All results below come from a machine-learned surrogate that estimates what the named method would give; none is a calculation or measurement. Some random noise has been added.

Next is the niobium-tungsten pair (NbZn–WGa) in InGaZnO4 (P2/m, ordered alloy), where ML-estimated HSE puts the association energy (neutral defects, positive = bound) at -0.6 eV.
Going by ML-estimated HSE, the binding energy of the complex (neutral defects, positive if bound) for a defect pair of an oxygen dopant on a nitrogen site and a strontium dopant on a boron site in h-BN should be 6.1 eV.
Q: What is the ML-estimated HSE E_bind (> 0 is attractive) for neutral defects for a palladium-for-strontium substitution paired with a germanium-for-titanium substitution in antiferrodistortive strontium titanium trioxide? A: about -0.05 eV.
Turning to P on Sn's site next to interstitial Mo in alpha-SnO (P4/nmm), the ML-estimated HSE E_b (positive if bound) for neutral pair from neutral constituents amounts to 0.67 eV.
With the ML-estimated HSE functional, the pairing energy (neutral defects, energy cost of separating the pair) for Na substituting for In adjacent to Si substituting for In in InP (indium(III) phosphide) works out to 1.7 eV.
In the case of a silicon substitutional on oxygen paired with a carbon substitutional on titanium (SiO–CTi) in anatase titanium(IV) oxide, the binding energy (positive if they attract) (between neutral defects) from ML-estimated HSE is about 1.82 eV.
Our ML-estimated HSE estimate of the Eb for neutral defects (energy released on pairing) for a nitrogen–antimony defect pair (Nᵢ–Sb_Si) in 4H-SiC (P6₃mc) is 1.95 eV.
Evaluating the binding energy for neutral defects (energy released on pairing) for the S<sub>i</sub>-Cd<sub>W</sub> complex in 2H-WS<sub>2</sub> with ML-estimated HSE gives 1.11 eV.
For an adsorbed Hf atom and an extra Fe atom on the monolayer on neighbouring sites in 1L MoTe$_{2}$, ML-estimated HSE gives the binding energy (energy released when two neutral defects form a neutral pair) as 0.57 eV.
Method: ML-estimated HSE; property: binding energy E_b (positive = bound) for neutral defects; structure: Si-site Na neighboring Fe in an interstitial position in zirconium orthosilicate (I4₁/amd); value: 7.4 eV.
Result for an extra Na atom on the monolayer and a single Zn adatom in adjacent positions in the 1L MoS$_{2}$ lattice (remark: all defects neutral), ML-estimated HSE level, defect-pair binding energy: 1.5 eV.
Checked the ML-estimated HSE binding energy E_b for neutral pair from neutral constituents (> 0 is attractive) for Cl on O's site next to interstitial Co in monoclinic ZrO2 (P21/c) and got about -0.5 eV.
For the binding energy E_b (neutral defects, energy released on pairing) for the Ta-Zn pair (Ta_i–Zn_i) in rutile (titanium dioxide), the ML-estimated HSE value is -0.8 eV.
The value we adopt for the ML-estimated HSE pair binding energy for neutral pair from neutral constituents (isolated defects minus complex) of the complex formed by Na at the La position and C at the La position in hexagonal La$_{2}$O$_{3}$ (P$\bar{3}$m1, #164) is 3.59 eV.
For a system consisting of a nickel–zirconium defect pair (Ni_i–Zr_i) in 4H-carborundum, the ML-estimated HSE binding energy (neutral defects, isolated defects minus complex) is about 1.78 eV.
Within ML-estimated HSE, the pairing energy (energy cost of separating the pair) for neutral pair from neutral constituents for Bi on O's site next to Fe on La's site in rhombohedral LaAlO3 (R-3c) comes to about 5.5 eV.
